tetragonal intermetallic LaSr2Au4 in I4/mmm was studied in ML-DFT-r2SCAN, where its C12 equals 47 GPa.
Within ML-DFT-r2SCAN, YCu3O2(SeO3)2Cl in Pmmn is found to have a C12 of 72 GPa.